Surrogate-model predictions

Q: What does estimated HSE06 give for F on O's site next to Sr on Si's site in Si2N2O (space group Cmc21)?
A: The pairing energy for EF at the CBM (positive = bound) is -0.01 eV.